Source of all values: a machine-learned model estimating the named method's output, not calculations or measurements. Some random noise has been added.

Here the segregation energy (best interface site versus semiconductor bulk, negative values favour pile-up) for the Ga_Ge substitutional defect at the interface of Ge(001) with an overlayer of ZrGe (remark: an idealized interface) is given by surrogate r2SCAN as -0.4 eV.
As for Ru(0001) deposited over a sheet density of 1.4e15 Cl atoms per cm² on molybdite-type MoO3(100) (remark: this method failed a lab check: a work of adhesion's change between two substrates), the interfacial work of separation with surrogate r2SCAN+rVV10 comes out at 0.4 J/m2.
Surrogate HSE06 pair binding energy (neutral charge states, negative if unbound) for the Se_Sb substitutional defect paired with substitutional Sn on the Ga site at nearest-neighbour distance in GaSb (F-43m): 0.2 eV.
Entry for Cu(111) on rock salt-type TiN(110) with S at a dose of 7.9e14 cm^-2 where the two meet (remark: not checked against measurements): surrogate r2SCAN interfacial work of separation = about 1.58 J/m².
Surrogate HSE06 puts the sequential binding energy (energy with which the preformed neutral cluster holds one further neutral interstitial) for the complex formed when a single Co interstitial joins a vacancy whose nearest neighbours include three Sb in silicon at 2.16 eV.
Within surrogate r2SCAN, the work of separation after relaxation for ZnAl2O4(001) (spinel structure) coated with Sn(100), with 13.8 atoms/nm² of C at the boundary (remark: not checked against measurements) comes to 0.5 J/m2.
Surrogate r2SCAN | RuAl(110) bonded to β-YF3-type YF3(001) with an amount of H equivalent to 0.29 ML in between (remark: not checked against measurements) | film-substrate work of separation (including relaxation, with the impurity remaining on the surface where it is more stable) | about 0.6 J/m2
The surrogate HSE06 binding energy (neutral pair relative to its separate neutral parts, positive if bound) for one Sb atom in place of a host S atom adjacent to a single C adatom in monolayer WS2 is -0.1 eV.
For a single Si atom replacing Ga directly beside As substituting for N in GaN (P63mc), the pair dissociation energy (energy needed to split the neutral pair into isolated neutral defects) at the surrogate HSE06 level of theory is about 0.40 eV.
If surrogate HSE06 is used for the defect in silicon made by adding a single Co interstitial to the vacancy-dopant cluster Al2V (remark: all defects neutral), the resulting stepwise interstitial binding energy is 2.3 eV.
For the pairwise binding energy for a single Ag interstitial immediately neighbouring a single Ge atom replacing Si in Si (remark: all defects neutral), the surrogate HSE06 value is about 0.4 eV.
The short answer is that the surrogate HSE06 trapping energy (energy released when the neutral cluster binds one more neutral interstitial) for silicon containing the Cl_i defect attached to a cluster of three Zn substituted next to a vacancy is about 5.08 eV.
